Estimated by a model fitted to DFT

crystal & symmetry & system & theory & result \\
\hline
CdTe & - & -1 state of Sc on Cd moving with a neighbouring V_Cd, zinc-blende & ML-r2SCAN & rate-limiting migration barrier 1.21 eV \\
ZrO2 & - & Ag atom at an interstitial site [+1], tetragonal & ML-HSE06 & migration barrier 1.61 eV \\
C54 TiSi2 & - & Au substituting Si and migrating via a Si vacancy & surrogate r2SCAN & activation energy for migration 1.21 eV \\
BN & - & interstitial La carrying total charge +1, hexagonal & surrogate r2SCAN & migration barrier 0.39 eV \\
InP & - & K atom at an interstitial site in the +1 charge state, zinc-blende & ML-predicted r2SCAN & migration enthalpy 1.14 eV \\
Si & Fd-3m & Hf on the Si site paired with a Si vacancy, q = -1, diamond-cubic & ML-r2SCAN & energy barrier for diffusion (excluding formation) 2.28 eV \\
zinc-blende ZnSe & - & interstitial Co carrying total charge +1 & estimated r2SCAN & diffusion barrier 0.44 eV \\
quartz-type GeO2 & - & interstitial W atom carrying total charge +6 & surrogate HSE06 & migration enthalpy 1.73 eV \\
Al2O3 & - & W_i with charge +1, θ-phase & surrogate HSE06 & long-range migration barrier 0.86 eV \\
HfO2 & Pca21 & palladium migration by the interstitial mechanism, polar orthorhombic, charge +2 & ML-estimated r2SCAN & migration energy 2.17 eV \\
cuprite Cu2O & - & +2 state of Be in interstitial configuration & surrogate r2SCAN & activation energy for migration 0.59 eV \\
CaF2 & - & Ge_Ca + V_Ca complex with charge 0, fluorite-type & ML-HSE06 & rate-limiting migration barrier 1.99 eV \\
Y2O3 & Ia-3 & mobile interstitial S in the +2 charge state, bixbyite & surrogate r2SCAN & migration barrier 1.58 eV \\
TiC & Fm-3m & Pt migration by the vacancy mechanism, rock-salt, on Ti's site, paired with a vacancy of Ti & ML-estimated r2SCAN & diffusion barrier 5.1 eV \\
SnO & P4/nmm & Co migration by the interstitial mechanism, tetragonal, charge 0 & surrogate r2SCAN & energy barrier for diffusion (excluding formation) 0.6 eV \\
Si3N4 & P63/m & Cr interstitial in charge state +3, β-phase & ML-r2SCAN & migration barrier 0.56 eV \\
GaP & - & S atom at an interstitial site [0], zinc-blende & ML-HSE06 & migration enthalpy 1.07 eV \\
Ge & - & Mn interstitial with charge +2, diamond-cubic & surrogate r2SCAN & kinetic barrier to long-range diffusion 0.51 eV \\
TiO2 & - & interstitial Ga atom in the +1 charge state, rutile & estimated HSE06 & diffusion barrier 0.87 eV \\
Pt & - & Pd_Pt + V_Pt complex, fcc & ML-estimated r2SCAN & diffusion barrier 1.45 eV \\
Si2N2O & - & +1 state of B interstitial, orthorhombic & ML-predicted r2SCAN & kinetic barrier to long-range diffusion 1.64 eV \\
β-Ga2O3 & - & diffusing Al interstitials with charge +1 & ML-estimated HSE06 & energy barrier for diffusion (excluding formation) 1.13 eV \\
YOF & R-3m & interstitial Fe diffusion, rhombohedral, charge +3 & ML-predicted r2SCAN & long-range migration barrier 1.58 eV \\
3C-SiC & - & +2 state of interstitial Hf atoms & ML-r2SCAN & migration enthalpy 1.95 eV \\
ZrSiO4 & I41/amd & C hopping via vacancies, zircon-type, on O's site, paired with a vacancy of O, charge -2 & ML-predicted r2SCAN & long-range migration barrier 3.92 eV \\
diamond & - & 0 state of substitutional As on the C sublattice diffusing with a C vacancy & surrogate HSE06 & migration barrier 8.48 eV \\
NiSi & - & vacancy-mediated W_Ni (V_Ni partner), orthorhombic & ML-r2SCAN & migration barrier 2.44 eV \\
Hf0.5Zr0.5O2 in hafnia's polar orthorhombic form, with Hf and Zr in alternate (001) planes & - & interstitially diffusing Ar [0] & ML-HSE06 & migration enthalpy 1.53 eV \\
Sc2O3 & Ia-3 & Ge interstitial, q = +4, bixbyite & ML-estimated r2SCAN & migration barrier 2.07 eV \\
MoS2 & - & Sr interstitial in the +2 charge state, bulk 2H & ML-predicted HSE06 & long-range migration barrier 1.43 eV \\
InGaAs2 & P-4m2 & Ti migration by the interstitial mechanism, ordered zinc-blende, charge +3 & ML-r2SCAN & migration enthalpy 1.23 eV \\
zinc-blende AlAs & - & Si on the As site paired with a As vacancy in charge state 0 & estimated HSE06 & long-range migration barrier 2.61 eV \\